Estimates, from a fitted model

ML-estimated band gap [electron volts]:
Pb$_{0.96}$Sn$_{0.04}$Te: 0.26
Na0.9K0.1Zr2P3O12: 5.6
H2Mn0.95O2Zn0.05: 3.7
Ga6GeTe10: 1.0
AgMgSbI$_{6}$: 2.2
GdGaSe3: 1.9
In$_{5}$As$_{3}$S$_{3}$: 1.2
PtRb$_{2}$Br$_{6}$: 1.8
Hg$_{0.05}$Cd$_{0.95}$S: 2.2
Al$_{2}$B$_{0.54}$BaFe$_{1.46}$O$_{7}$: 2.7
Dy$_{0.8}$Y$_{0.2}$PdBi: 0.04
MgPTlS$_{4}$: 2.9
F$_{2}$SeTe$_{2}$: 1.7
BeAlSbS: 2.0
KBiSn2S6: 1.6
BiCd$_{2}$NbO$_{6}$: 2.9